Please note that all values here are machine-learned estimates of the indicated method's results, not actual calculations or measurements. Some random noise has been added.

In the case of the Ce(111)-on-C54-type TiSi2(111) interface carrying 5.2 O atoms per square nanometre (remark: this method has passed no lab check, and failed one on pairs that react), the relaxed separation energy per unit area from ML-predicted r2SCAN+rVV10 is 2.1 J/m².
What does ML-predicted r2SCAN+rVV10 give for the relaxed adhesion energy (work per area to split the interface, minimized over which surface keeps the impurity) of Al(111) deposited over Cl at 2/3 monolayer coverage on VB(101) (CrB structure) (remark: this method has passed no lab check, and failed one on pairs that react)? 0.4 J/m².
The ML-predicted r2SCAN+rVV10 result for the work of separation (relaxed, with the impurity staying on whichever surface gives the lower energy) of the interface between Al(111) and SnO2(110) (rutile structure) containing C at 8.2 atoms per nm² (remark: this method failed a lab check: a work of adhesion's change between two substrates) is 1.43 J/m2.
Applied to a film of Co(0001) on SrO-ended cubic perovskite-type SrTiO3(001) with C at a coverage of 1/4 ML at the interface (remark: not checked against measurements), ML-predicted r2SCAN gives the relaxed interfacial work of separation as 1.4 J/m².
Applied to the Cu(111)/Sr-ended SrZrO3(101) (orthorhombic perovskite structure) boundary decorated with 3.0e14 atoms/cm² of Cr (remark: not checked against measurements), ML-predicted r2SCAN gives the separation energy per unit area (after relaxation, impurity kept on the side that minimizes the energy) as about 0.8 J/m².
According to ML-predicted r2SCAN, the work of adhesion (energy per area to part the interface into relaxed surfaces, leaving the impurity where the energy is lower) for the Re(0001)/anti-anatase-type Mo2N(001) junction incorporating S at an areal density of 10.0 nm^-2 (remark: not checked against measurements) equals 1.3 J/m2.
System: the Al3Sc(111)/TiSi2(111) (C54 structure) stack with 2/3 ML of H between the layers (remark: this method has passed no lab check, and failed one on pairs that react); functional: ML-predicted r2SCAN+rVV10; relaxed interfacial work of separation: 1.2 J/m².
Entry for spinel-type MgGa2O4(001) covered first with a sheet density of 6.5e14 S atoms per cm² and then with Ni(111) (remark: not checked against measurements): ML-predicted r2SCAN impurity-modified work of separation = 0.0 J/m2.
With ML-predicted r2SCAN+rVV10, the relaxed adhesion energy (work per area to split the interface, minimized over which surface keeps the impurity) for an interface holding 1.3e15 atoms/cm² of N between Ru(0001) and baddeleyite-type HfO2(111) (remark: this method failed a lab check: a work of adhesion's change between two substrates) is about 0.3 J/m².
Density functional theory with ML-predicted r2SCAN+rVV10 puts the work of separation (relaxed, with the impurity staying on whichever surface gives the lower energy) for the RuAl(110)/Sr-ended SrHfO3(101) (orthorhombic perovskite structure) interface after the addition of a sheet density of 1.4e15 H atoms per cm² (remark: this method failed a lab check: a work of adhesion's change between two substrates) at about 0.7 J/m².
